Surrogate-model predictions

Pm-3m CuAu3(111) on P4mm BaTiO3(100) by ML-estimated r²SCAN+rVV10 (remark: this method failed a lab check: work of separation) -> work of separation 0.9 J/m²
Fm-3m VH2(110) deposited on Pbcn Mo2C(010) by ML-estimated r²SCAN+rVV10 -> work of separation 4.08 J/m²
P63/mmc Ti3Al(10-10) on Pbcn FeAl3Si2(100) by ML-estimated r²SCAN+rVV10 -> work of separation 3.45 J/m²
Fm-3m InTe(111) deposited on P6/mmm LaCu2(10-10) by ML-estimated r²SCAN+rVV10 -> work of separation 2.1 J/m²
Fm-3m CoSi2(111) deposited on Fdd2 Au2O3(100) by ML-estimated r²SCAN+rVV10 (remark: this method failed a lab check: work of separation) -> work of separation 3.95 J/m²
Ni(001) on a TiSi(210) substrate by ML-estimated r²SCAN+rVV10 (remark: this method has passed no lab check, and failed one on pairs that react) -> work of separation 4.59 J/m²
Pm-3m NiAl(110) on Pnma LaFeO3(100) by ML-estimated r²SCAN+rVV10 (remark: this method failed a lab check: work of separation) -> work of separation 1.54 J/m²
Cmcm KCuO2(010) deposited on P312 SrGeTeO6(11-20) by ML-estimated r²SCAN+rVV10 -> work of separation 0.4 J/m²
W(110) on a ZnF2(110) substrate by ML-estimated r²SCAN+rVV10 (remark: this method failed a lab check: a work of adhesion's change between two substrates) -> work of separation 0.93 J/m²
Fd-3m Bi2Ru2O7(111) on P-3m1 PtS2(0001) by ML-estimated r²SCAN+rVV10 (remark: this method failed a lab check: work of separation) -> work of separation 0.99 J/m²
Re(0001) on PdCoO2(01−12) (delafossite structure) by ML-estimated r²SCAN+rVV10 (remark: this method has passed no lab check, and failed one on pairs that react) -> work of separation 2.81 J/m²
Pm-3m YbPd(110) deposited on P-3m1 Co2AlSi2(01-11) by ML-estimated r²SCAN+rVV10 -> work of separation 2.54 J/m²
In(101) on a Mo2B(101) substrate by ML-estimated r²SCAN+rVV10 (remark: this method has passed no lab check, and failed one on pairs that react) -> work of separation 2.69 J/m²
I4_1/amd ZrSiO4(110) deposited on P-4m2 CdZnTe2(112) [zincblende (110)] by ML-estimated r²SCAN+rVV10 -> work of separation 0.53 J/m²
Cmcm YSi(010) deposited on Pm-3m KMgH3(110) by ML-estimated r²SCAN+rVV10 (remark: this method failed a lab check: work of separation) -> work of separation 0.89 J/m²
Ibam V6Si5(010) deposited on Fm-3m TbN(100) by ML-estimated r²SCAN+rVV10 (remark: this method failed a lab check: work of separation) -> work of separation 2.51 J/m²